A fitted model's guesses for materials that may not exist (not first-principles results)

* Ti2Mn3Pd (P63/mmc): ML-r²SCAN elastic shear modulus 76 GPa
* Al0.52Y0.26Si0.11Sn0.11O0.64N0.64 glass: ML-r2SCAN with HSE06's shift (remark: a learned potential made the glass; this method failed a lab check) estimated optical band gap (Tauc) 3.65 eV
* Pd4P6N12S (Pmn21, No. 31): ML-r²SCAN effective mass of electrons 2.12 m0
* Ba0.5Ca0.5Hf0.25Sn0.75O3/BaTi0.75Sn0.25O3 heterojunction, coherently strained to (001)-oriented Ba0.5Pb0.5TiO3: an ML model of a dielectric-dependent hybrid+SOC (remark: this method failed a lab check) electron barrier from the first layer into the second layer -1.15 eV
* Ca5La2Zn2In4Ge4 (R-3m), (10-17) surface: ML-RPBE H adsorption energy (RPBE) -0.42 eV
* Sc2Ga5RhO12 (P-1), (110) surface: an ML model of the study of adsorption in HSE06 (starting from r2SCAN+rVV10's structures) Ead of H using HSE06 -0.28 eV
* ZnZrN2 (R-3m): ML-HSE06 estimated E_gap 2.56 eV
* BaTi2O5 (C2, No. 5), at 300 K: ML-r²SCAN monoisotopic lattice thermal conductivity 2.87 W/(m K)
* (001)-oriented NaNi4As3 surface (P4/mmm, No. 123): ML-r²SCAN electron work function 2.43 eV
* Ge0.25Si0.75/Ge0.59375Si0.40625 heterojunction, coherently strained to (110)-oriented Ge: ML-HSE06+SOC (remark: this method failed a lab check) hole barrier from the first layer into the second layer -0.18 eV
* MgGa2Si4Se2 (P63/mmc, No. 194): ML-TASK estimated E_gap 1.45 eV
* In0.25Ga0.75As0.4375P0.5625/gallium arsenide heterojunction, coherently strained to (001)-oriented GaAs: ML-HSE06+SOC (remark: this method failed a lab check) electron barrier from the first layer into the second layer -0.08 eV